Surrogate-model predictions

Formula, Space group, Case, Theory, Result
4H-SiC, P63mc, As on Si's site next to Cr on Si's site, estimated HSE06, binding energy of the complex formed via As_Si(+1) + Cr_Si(0) → As_Si–Cr_Si(+1) 0.04 eV
zinc-blende GaAs, -, Ga replacing an As atom next to a Cr atom at an interstitial site, ML-HSE06, neutral-state association energy 2.06 eV